Rough figures, taken from calculations and perturbed at random

When Sc on the Hf sublattice in the first coordination shell of N at a site normally held by O in HfZrO4 [Pc] (an ordered alloy) is calculated with approximate HSE06 (remark: the host may rearrange around N_O–Sc_Hf(+4); the host may rearrange around N_O(+5); N_O(+5) may not be converged), the energy lowering upon pairing, N_O(+5) + Sc_Hf(-1) → N_O–Sc_Hf(+4) is 1.34 eV.
We ran approximate HSE06 on a F atom occupying a C site paired with Si at a C site in 4H-SiC [P63mc] and found that its (+3/+1) level measured from the valence band maximum is 0.2 eV.
We ran approximate HSE06 on a nearest-neighbor pair of Zn on the Al site and Be replacing an Al atom in wurtzite AlN [P63mc] and found that its E(0/-1) − E_VBM is 1.09 eV.
When As on C's site next to P on C's site in cubic diamond (C) is calculated with approximate HSE06 (remark: As_C–P_C(-1) has rearranged away from the named sites; the host may rearrange around As_C–P_C(-1)), the binding energy (attraction positive) for As_C(0) + P_C(0) + e⁻ → As_C–P_C(-1) is 2.96 eV.
When Ag_int in the +1 charge state in zinc-blende AlAs is calculated with approximate HSE06, the kinetic barrier to long-range diffusion (in all three dimensions) is 0.57 eV.
When Zn atom at an interstitial site [0] in SiGe, ordered as zinc blende (the real alloy is random) is calculated with approximate HSE06, the activation energy for migration (in all three dimensions) is 1.19 eV.
We ran approximate HSE06 on the N_O-Y_Hf pair in monoclinic HfO2 (remark: the host may rearrange around N_O–Y_Hf(+2); the host may rearrange around N_O–Y_Hf(+1)) and found that its +2/+1 level, VBM-referenced is 1.4 eV.
When one Zr atom in place of a host Al atom paired with a single C atom replacing O at nearest-neighbour distance in α-Al2O3 is calculated with approximate HSE06, the transition level below conduction band (0/-1) is 3.76 eV.
We ran approximate HSE06 on F substituting for O and substitutional B on the Be site on neighbouring sites in bromellite (BeO) (remark: B_Be–F_O can rearrange into a lower defect) and found that its binding energy (positive if they attract) (B_Be(-1) + F_O(+1) → B_Be–F_O(0)) is 1.93 eV.
We ran approximate HSE06 on In on Ga's site next to S on O's site in β-Ga2O3 [C2/m] and found that its +2/0 charge-state transition energy above the VBM is 2.25 eV.
We ran approximate r2SCAN on Mg migration by the vacancy mechanism in ZnTe [F-43m] (zinc-blende, on Zn's site, paired with a vacancy of Zn, charge -2) and found that its migration barrier (in all three dimensions) is 1.35 eV.
When interstitial vanadium diffusion in diamond-cubic germanium (q=+1, unpaired electrons: 4) is calculated with approximate DFT-r2SCAN, the 3D migration barrier is 0.59 eV.
When nitrogen on the boron site next to an oxygen atom occupying a nitrogen site in hexagonal BN is calculated with approximate HSE06, the binding energy (positive if they attract) (N_B(0) + O_N(+1) → N_B–O_N(+1)) is 0.51 eV.
When the first-neighbour pair formed by La on the Zr sublattice and F substituting for O in ZrSiO4 [I41/amd] is calculated with approximate HSE06, the pair binding energy at total charge +1 is 0.4 eV.
We ran approximate HSE06 on B on Si's site next to interstitial Mn in silicon and found that its binding energy (attraction positive) for B_Si(-1) + Mn_i(+1) → B_Si–Mn_i(0) is 0.68 eV.
When Mg at a site normally held by Ti immediately neighbouring a single Al atom replacing Ti in rutile TiO2 is calculated with approximate HSE06 (remark: sensitive to the host's soft mode), the fixed-charge binding energy (q = 0) is 0.36 eV.